Surrogate-model predictions

{"compound": "monoclinic MoO2 (010)/CuAl2 (211)", "method": "ML-predicted r2SCAN+rVV10", "work of separation W_sep [J/m^2]": 1.86}
{"compound": "Pnma Ir3Si4(100) on Pnnm RuAs2(010)", "method": "ML-predicted r2SCAN+rVV10", "remark": "this method failed a lab check: work of separation", "work of separation W_sep [J/m^2]": 1.97}
{"compound": "I4/mmm Y2BiO2(101) on Pm-3m HoHg(100)", "method": "ML-predicted r2SCAN+rVV10", "work of separation W_sep [J/m^2]": 2.26}
{"compound": "tetragonal GeO2 (100)/Ba2PbO4 (110)", "method": "ML-predicted r2SCAN+rVV10", "work of separation W_sep [J/m^2]": 1.2}